ML-r²SCAN predicts that Bi4Ca2RaB4O15 (#155) (evaluated at temperature T = 300 K) has a lattice part of the thermal conductivity along c of 0.96 W/mK.

ML-r2SCAN+U gives ZnYb2GeO6 (R3) (at 300 K) a lattice part of the thermal conductivity along c of 3.9 W/mK.

ML-r²SCAN predicts that NiNb2Nd4Li2O14 (#14) (evaluated at temperature T = 300 K) has a lattice part of the thermal conductivity along c of 3.02 W/mK.

ML-r2SCAN+rVV10 predicts that Ca4OCl6 (#186) (evaluated at temperature T = 300 K) has a lattice part of the thermal conductivity along c of 1.14 W/mK.

ML-r2SCAN+U predicts that TiFe3Gd3BaO12 (#146) (evaluated at temperature T = 300 K) has a lattice part of the thermal conductivity along c of 2.93 W/mK.

ML-r2SCAN+rVV10 predicts that In2SbP (#122) (evaluated at temperature T = 300 K) has a lattice part of the thermal conductivity along c of 14.4 W/mK.

ML-r²SCAN gives SnScNaS4 (#74) (evaluated at temperature T = 300 K) a lattice part of the thermal conductivity along c of 2.82 W/mK.

ML-r2SCAN+U gives Mn4ZrHfO8 (#68) (evaluated at temperature T = 300 K) a lattice part of the thermal conductivity along c of 5.1 W/mK.

ML-r²SCAN predicts that Au6La3CaLiSr3S13 (#82) (evaluated at temperature T = 300 K) has a lattice part of the thermal conductivity along c of 0.56 W/mK.

ML-r²SCAN predicts that CaSiTeO6 (#149) (evaluated at temperature T = 300 K) has a lattice part of the thermal conductivity along c of 6.9 W/mK.

ML-r2SCAN+rVV10 predicts that SnMgLi2Te4 (#82) (evaluated at temperature T = 300 K) has a lattice part of the thermal conductivity along c of 3.53 W/mK.

ML-r2SCAN+rVV10 predicts that HgCu2SiTe3Se (#8) (evaluated at temperature T = 300 K) has a lattice part of the thermal conductivity along c of 1.53 W/mK.

ML-r2SCAN+U predicts that iron(III) selenate (Fe2(SeO4)3) (#148) (evaluated at temperature T = 300 K) has a lattice part of the thermal conductivity along c of 1.22 W/mK.

ML-r2SCAN+rVV10 predicts that Ga4InNa3Te8 (#140) (evaluated at temperature T = 300 K) has a lattice part of the thermal conductivity along c of 0.79 W/mK.

ML-r²SCAN predicts that BaRhAsO6 (P312) (at 300 K) has a lattice part of the thermal conductivity along c of 3.56 W/mK.

ML-r²SCAN predicts that NaTlBe2F6 (C2/c) (at 300 K) has a lattice part of the thermal conductivity along c of 1.03 W/mK.

ML-r2SCAN+rVV10 gives In2HgTe2Se2 (#1) (evaluated at temperature T = 300 K) a lattice part of the thermal conductivity along c of 1.26 W/mK.

ML-r2SCAN+rVV10 predicts that InAc2RbTe3Se2 (#6) (evaluated at temperature T = 300 K) has a lattice part of the thermal conductivity along c of 0.64 W/mK.

ML-r2SCAN+rVV10 predicts that InMn2CuSe4 (#121) (evaluated at temperature T = 300 K) has a lattice part of the thermal conductivity along c of 5.4 W/mK.

ML-r²SCAN predicts that In6ZrY2Sr5O19 (#2) (evaluated at temperature T = 300 K) has a lattice part of the thermal conductivity along c of 3.08 W/mK.

ML-r²SCAN gives BiRb2F6 (#14) (evaluated at temperature T = 300 K) a lattice part of the thermal conductivity along c of 0.55 W/mK.

ML-r²SCAN predicts that MoIn2O6 (#150) (evaluated at temperature T = 300 K) has a lattice part of the thermal conductivity along c of 3.44 W/mK.

ML-r2SCAN+U gives Pt3SO6 (#148) (evaluated at temperature T = 300 K) a lattice part of the thermal conductivity along c of 11.2 W/mK.

ML-r2SCAN+U gives Fe(SO4)F (C2/c) (at 300 K) a lattice part of the thermal conductivity along c of 4.6 W/mK.

ML-r²SCAN gives infinite-layer CuCaO2 (evaluated at temperature T = 300 K) a lattice part of the thermal conductivity along c of 6.4 W/mK.

ML-r²SCAN gives Zr2Sb2TeSeO12 (P1) (at 300 K) a lattice part of the thermal conductivity along c of 1.71 W/mK.

ML-r2SCAN+rVV10 predicts that K4Li2SbAs (Pm) (at 300 K) has a lattice part of the thermal conductivity along c of 0.67 W/mK.

ML-r2SCAN+U gives Ni2MgO3 (#164) (evaluated at temperature T = 300 K) a lattice part of the thermal conductivity along c of 22.3 W/mK.

ML-r²SCAN gives Be7SiN6 (#166) (evaluated at temperature T = 300 K) a lattice part of the thermal conductivity along c of 18.7 W/mK.

ML-r²SCAN predicts that EuSeO4 (#88) (evaluated at temperature T = 300 K) has a lattice part of the thermal conductivity along c of 2.33 W/mK.

ML-r2SCAN+U gives MgMnO3 (P-1) (at 300 K) a lattice part of the thermal conductivity along c of 17.7 W/mK.

ML-r²SCAN gives aluminum telluride (Al2Te3) (#12) (evaluated at temperature T = 300 K) a lattice part of the thermal conductivity along c of 1.20 W/mK.